crystal & space group & theory & result \\
\hline
F1 I1 Mg1 O1 & No. 186 & ML-r2SCAN and r2SCAN+rVV10 & electronic dielectric constant 3.53 \\
Cs2 Cu1 F18 K3 Pa2 & No. 147 & ML-r²SCAN & electronic dielectric constant 2.31 \\
Ti2ZnSn3WO11 & I-42m & ML-r²SCAN & optical dielectric constant calculated with r2SCAN 5.63 \\
La2 O6 Te1 & No. 64 & ML-HSE06, on the structure from r2SCANh & ε_∞ (HSE06) 3.76 \\
Al2 Ba1 Se2 Te2 & No. 66 & ML-r²SCAN & optical dielectric constant calculated with r2SCAN 5.34 \\
Ac1 B4 Cs1 H16 & No. 4 & ML-r²SCAN & electronic dielectric constant 2.47 \\
Na2 Np1 S6 Sc2 & No. 12 & ML-r²SCAN & optical dielectric constant calculated with r2SCAN 5.33 \\
Ba9 H4 N12 Si4 Sr3 & No. 63 & ML-HSE & electronic dielectric constant 4.87 \\
B2 Be1 Ge2 O8 & No. 142 & ML-r²SCAN & optical dielectric constant calculated with r2SCAN 3.41 \\
Al6 Ga1 In1 O12 & No. 2 & ML-r²SCAN & optical dielectric constant calculated with r2SCAN 3.19 \\
B6 Ba2 Ni1 O12 & No. 148 & ML-HSE & electronic dielectric constant 2.84 \\
Bi1 La1 O8 V2 & No. 119 & ML-r²SCAN & electronic dielectric constant 4.66 \\
Na2MgFeF7 & Imma & ML-HSE & electronic dielectric constant 2.03 \\
B2 Er2 Na4 O13 Ta2 & No. 148 & ML-r²SCAN & electronic dielectric constant 3.30 \\
Ba12 O20 Ti1 & No. 129 & ML-r²SCAN & electronic dielectric constant 3.82 \\
Ca3 Mo1 O6 & No. 14 & ML-r²SCAN & electronic dielectric constant 4.39 \\
Y6MgSi2Se14 & P3 & ML-HSE & electronic dielectric constant 7.23 \\
Au1 P2 Sc1 Se6 & No. 163 & ML-HSE & electronic dielectric constant 7.34 \\
Ca6Ta2Mn3VO18 & P212121 & ML-r2SCAN+U and HSE06 & electronic dielectric constant 4.73 \\
Ge5H11MnNO6 & Cc & ML-HSE & electronic dielectric constant 2.88 \\
O4 Se1 Sn1 & No. 46 & ML-HSE & electronic dielectric constant 3.46 \\
Cs4Na4Li9Ru2O12 & I-4m2 & ML-HSE & electronic dielectric constant 3.39 \\
Mg1 O7 Si2 Sr1 Zn1 & No. 4 & ML-r²SCAN & optical dielectric constant calculated with r2SCAN 2.77 \\
As1 O8 V1 Y2 & No. 119 & ML-r²SCAN & electronic dielectric constant 3.66 \\
Cr1 Cs2 F6 Na1 & No. 225 & ML-HSE & electronic dielectric constant 2.28 \\
MnTeO₄·H₂O & No. 15 & ML-r2SCAN+U and HSE06 & electronic dielectric constant 3.43 \\
Ca2 Se3 Zn1 & No. 62 & ML-r2SCAN and r2SCAN+rVV10 & electronic dielectric constant 5.92 \\
ZnIn2O4 & P2 & ML-HSE & electronic dielectric constant 4.07 \\
Ba2 O4 Pb1 & No. 55 & ML-HSE & electronic dielectric constant 4.22 \\
NaPbN & P63mc & ML-r²SCAN & optical dielectric constant calculated with r2SCAN 8.8 \\
K3RbTc4O16 & P1 & ML-r²SCAN & optical dielectric constant calculated with r2SCAN 2.65 \\
Bi1 Hf1 Ni1 O6 & No. 102 & ML-HSE & electronic dielectric constant 6.06 \\